Predictions of a model fitted to DFT (not simulated directly).

Q: What does ML-r2SCAN meta-GGA give for Fe5NiGa6 [Cmmm]?
A: The estimated E_g is 0.00 eV.

Task: estimate the ML-r2SCAN meta-GGA result for Mg4NiAgSn2 [P3_112].
Answer: estimated E_g 0.00 eV